Sr₂Zn₃SnGe₄ [P-4m2]; ML-DFT (r2SCAN); reflectance at 650 nm: 54 %
ZrEr2Al [P4/mmm]; ML-DFT (r2SCAN); reflectance at 650 nm: 58 %
CaYHf₈C₃N₇ [P2/m]; ML-DFT (r2SCAN); reflectance at 650 nm: 54 %
Sc₃CaCN [P-3m1]; ML-DFT (r2SCAN); reflectance at 650 nm: 42 %
Mo₄AuGa [P4/mcc]; ML-DFT (r2SCAN); reflectance at 650 nm: 60 %
Y₂Al₃Au₂ [C2/m]; ML-DFT (r2SCAN); reflectance at 650 nm: 57 %
SrMg₄Zr₂Cu₅Ni₁₂ [Amm2]; ML-DFT (r2SCAN); reflectance at 650 nm: 63 %
YPdPtIn [P-6m2]; ML-DFT (r2SCAN); reflectance at 650 nm: 58 %
Hf₂ZnAg₇Po₆Rh [P4/mmm]; ML-DFT (r2SCAN); reflectance at 650 nm: 48 %
LaRh₂Bi₃ [Pmc2₁]; ML-DFT (r2SCAN); reflectance at 650 nm: 53 %
ScHfAu4 [Cmmm]; ML-DFT (r2SCAN); reflectance at 650 nm: 46 %
CaDyAl₂Zn₂Cu₄ [Imma]; ML-DFT (r2SCAN); reflectance at 650 nm: 68 %
MoRu₄B₂ [Cmmm]; ML-DFT (r2SCAN); reflectance at 650 nm: 67 %
PtAg₂ [Immm]; ML-r2SCAN+rVV10; reflectance at 650 nm: 62 %
MnSnGe [F-43m]; ML-DFT (r2SCAN); reflectance at 650 nm: 57 %
BaAl2Sn2 [P4/nmm]; ML-DFT (r2SCAN); reflectance at 650 nm: 54 %
Sr₄As₃ [I-43d]; ML-r2SCAN+rVV10; reflectance at 650 nm: 16 %
Y₂Rh₂Ir [C2/c]; ML-DFT (r2SCAN); reflectance at 650 nm: 56 %
MgIrNi [F-43m]; ML-DFT (r2SCAN); reflectance at 650 nm: 68 %
Tl₄Mg₃Sb₈ [P-4m2]; ML-r2SCAN+rVV10; reflectance at 650 nm: 51 %
ordered Hf₀.₂₅Zr₀.₇₅Al₂ [R3m]; ML-DFT (r2SCAN); reflectance at 650 nm: 59 %
Ca2Pd4Ga3Al [P-4m2]; ML-DFT (r2SCAN); reflectance at 650 nm: 76 %
SrIrGe [P213]; ML-DFT (r2SCAN); reflectance at 650 nm: 47 %
Ti4RhAg [P4/mmm]; ML-DFT (r2SCAN); reflectance at 650 nm: 61 %
GaMn₇ [Fm-3m]; ML-DFT (r2SCAN); reflectance at 650 nm: 48 %
BZn₂Pd₂ [P-3m1]; ML-DFT (r2SCAN); reflectance at 650 nm: 57 %
Sc6Ga4GePd [Cm]; ML-DFT (r2SCAN); reflectance at 650 nm: 53 %
VZrAg₆ [Pmm2]; ML-DFT (r2SCAN); reflectance at 650 nm: 57 %
Gd₂MgNbPd₆ [P4/mmm]; ML-DFT (r2SCAN); reflectance at 650 nm: 55 %
BaGaZn [Pnma]; ML-DFT (r2SCAN); reflectance at 650 nm: 51 %
RhZn2 [I4/mmm]; ML-DFT (r2SCAN); reflectance at 650 nm: 57 %
ZrPd6In [Fm-3m]; ML-DFT (r2SCAN); reflectance at 650 nm: 62 %